# Output of a DFT surrogate for possibly hypothetical materials

Task: estimate the ML-r2SCAN result for cubic H6 Mn1 Na1 Sr1 in F-43m, No. 216.
Answer: mean electron mass 3.9 electron masses